Rough figures, taken from calculations and perturbed at random.

Method: approximate r2SCAN+rVV10 with HSE06 band edges; property: barrier height for holes going from Sc₂O₃ to Bi₂MgO₆; structure: cubic Sc₂O₃ (100) on a trirutile-type Bi₂MgO₆ (100) substrate; value: about 0.9 eV.
In approximate r2SCAN+rVV10 with HSE06 band edges, the barrier height for holes going from Cu₂ZnSnS₄ to CdO associated with kesterite-type Cu₂ZnSnS₄ (001) on a B1 CdO (100) substrate is about 1.05 eV.
Property: barrier height for holes going from AgAlTe₂ to As₂Te₃; system: chalcopyrite AgAlTe₂ (110) on a monoclinic As₂Te₃ (201) substrate; approximate r2SCAN+rVV10 with HSE06 band edges value: 0.44 eV.
Our approximate r2SCAN+rVV10 with HSE06 band edges estimate of the barrier height for holes going from NdOBr to FeP₂ for tetragonal NdOBr (001) on an orthorhombic FeP₂ (101) substrate (remark: 4f levels left out) is -2.68 eV.
